Estimates for ideal, clean interfaces

Task: estimate the ML-r2SCAN+rVV10 result for a CaAg(010)/FePd(101) junction.
Answer: work of separation 2.4 J/m²

Q: What does ML-r2SCAN+rVV10 give for a CoAl(110)/TiB(001) junction?
A: The work of separation is 3.8 J/m².

Q: What does ML-r2SCAN+rVV10 give for Pm-3m TbZn(110) on Pm-3m SrHg(110)?
A: The work of separation is 1.6 J/m².

Q: What does ML-r2SCAN+rVV10 give for a cubic TaN(100)/LaSb(100) junction?
A: The work of separation is 1.3 J/m².

Task: estimate the ML-r2SCAN+rVV10 result for I4/mmm MoSi2(001) on P42/mnm IrO2(110).
Answer: work of separation 4.1 J/m²

Task: estimate the ML-r2SCAN+rVV10 result for an Ag(100)/Tb₂O₂Te(103) junction (remark: this method failed a lab check: work of separation).
Answer: work of separation 1 J/m²

Task: estimate the ML-r2SCAN+rVV10 result for P4mm BaTiO3(210) on I-42d CdSnAs2(110).
Answer: work of separation 0.8 J/m²

Task: estimate the ML-r2SCAN+rVV10 result for a Hf₃Ge₂(100)/Ge₂Sb₂Te₅(0001) junction (remark: this method failed a lab check: work of separation).
Answer: work of separation 2 J/m²